Surrogate-model predictions

* hexagonal CdSe(11-20) on RbTmO2(10-14): surrogate r2SCAN+rVV10 interfacial work of separation 0.6 J m⁻²
* Ti3Ge(110) on HfMo2(100): surrogate r2SCAN+rVV10 interfacial work of separation 3.9 J m⁻²
* CuInS2(110) on RbLaO2(10-14): surrogate r2SCAN+rVV10 interfacial work of separation 0.7 J m⁻²
* V(111) on ScAl3(111): surrogate r2SCAN+rVV10 interfacial work of separation 3.3 J m⁻²
* Ti5Te4(100) on BaAg5(0001): surrogate r2SCAN+rVV10 interfacial work of separation 0.7 J m⁻²
* ZnAl2Se4(100) on Ba2ZrS4(001): surrogate r2SCAN+rVV10 interfacial work of separation 0.2 J m⁻²
* P63/mmc Na3P(0001) on F-43m BeS(110): surrogate r2SCAN+rVV10 interfacial work of separation 0.3 J m⁻²
* TiSi2(001) [Fddd] on Sr3P2O8(0001): surrogate r2SCAN+rVV10 (remark: this method failed a lab check: work of separation) interfacial work of separation 0.6 J m⁻²